Neural-network predictions (not calculations).

Within ML-r²SCAN, PdIr2Ag4 [Pbcm] is found to have an estimated band gap of 0.00 eV.
Within ML-r²SCAN, amorphous Si70Ba25Pt5 oxide (remark: a learned potential made the glass) is found to have a static relative permittivity of 7.33.
2L-MoAg2S4 was studied in ML-r2SCAN+rVV10 (remark: this method failed a lab check), where its ideal work of separation equals 0.247 J m⁻².
Within ML-r2SCAN with HSE06 band edges, Ge on Si's site in NaSi [C2/c] (in the growth that favours it most) (remark: further charges may be stable) is found to have a defect formation enthalpy with the Fermi energy at midgap of 0.02 eV.
Within ML-r2SCAN+rVV10, 1L-PtS2 on a TaC(100) electrode is found to have a work of separation without relaxation of 1.27 J m⁻².
an amorphous SiO2/HfO2 gate stack with 10.9×10¹⁴ cations/cm² in its 50% Nb–50% Sm oxide dipole layer was studied in ML-r²SCAN (remark: a learned potential made the glass; this method failed a lab check; the HfO2 is largely crystalline), where its threshold voltage shift equals -0.253 V.
K3BiS3 [P213] was studied in ML-HSE06, where its electronic dielectric constant equals 3.84.
La2ZnIn2Ag2Te8 [I-4] was studied in ML-DD-r2SCANH with spin-orbit coupling, where its estimated band gap equals 1.44 eV.
LiCuP3O9 [P212121] was studied in ML-r²SCAN, where its E_f equals -2.15 eV atom⁻¹.
Within ML-HSE06, NaNdP4O12 [P21/c] (remark: 4f levels left out) is found to have an estimated band gap of 7.69 eV.
An O self-interstitial in NaTaO3 [R-3] was studied in ML-HSE06 (remark: further charges may be stable), where its trap level Et − Ev (+/0) equals 1.26 eV.
Within ML-r2SCAN+rVV10, Ti–Ge–Zn–O glass (22.7 at.% Ti, 7.3 at.% Ge, 4.9 at.% Zn and 65 at.% O) (remark: a learned potential made the glass) is found to have a Young's modulus of 104 GPa.
Within ML-r2SCAN+rVV10, 2L-PtBr2 (remark: this method failed a lab check) is found to have an ideal work of separation of 0.270 J m⁻².
Within an ML model of the study of adsorption in HSE06+D4 (starting from r2SCAN's structures), the (10-10) surface of LaCr2BMoC10 [P3m1] is found to have a ΔE_ads(CO) at the HSE06-D4 level of -2.11 eV.
Within ML-PBEsol, PtGa2 [Fm-3m] is found to have a bulk modulus K of 131 GPa.
Sr2TiO4 [Pbam] was studied in ML-r2SCAN+rVV10, where its estimated band gap equals 2.98 eV.